# Neural-network predictions (not calculations)

- Co21Cu33NiPt13 (P4mm): ML-r²SCAN reflectivity at the dip 56.6 %
- La2NiTiO6 (R-3): ML-r2SCAN+U c-axis hole effective mass 2.88 m_0